# Output of a DFT surrogate for real and hypothetical materials (not calculations)

compound	space group	functional	bulk modulus K [GPa]
AgMgSc2	#123	ML-DFT-r2SCAN	64
Sc6CuSe5	C2/m	ML-DFT-r2SCAN	80
NiCd9Mg2S12	#13	ML-r2SCAN+rVV10	73
Pt2CoSc	#123	ML-DFT-r2SCAN	184
GaNi2ReTi2	#63	ML-DFT-r2SCAN	195
RuNi3Sc2	#166	ML-DFT-r2SCAN	165
MgLi7Te2	#160	ML-r2SCAN+rVV10	22
K8SF6	Amm2	ML-DFT-r2SCAN	28
ThSi7Ni2Ru	#141	ML-r2SCAN+rVV10	161
Sr2CaY6Pd9	P4/mmm	ML-DFT-r2SCAN	74
YZrBiS6	P312	ML-DFT-r2SCAN	37
CsTaP2O8	#147	ML-DFT-r2SCAN	25
Bi2CaO4	#8	ML-DFT-r2SCAN	46
PdFe9	#38	ML-DFT-r2SCAN	175
Pd10NiGaInAl	#139	ML-DFT-r2SCAN	171
MgZr36O36	#8	ML-DFT-PBEsol	215
Ga5Cu4Ni6Sn9Pt6	Pmm2	ML-DFT-r2SCAN	136
Pt3NbSi	#139	ML-DFT-r2SCAN	242
Al2HfSe5	C2/m	ML-r2SCAN+rVV10	29
In3Ca2	#71	ML-r2SCAN+rVV10	42
MnMgF6	#2	ML-r2SCAN+U	35
Cu4In2Ag4Sr	#111	ML-DFT-r2SCAN	82
ferroelectric perovskite cadmium titanate	#33	ML-DFT-r2SCAN	179
Ag6Ni10Cu15VB8	#160	ML-DFT (LDA)	203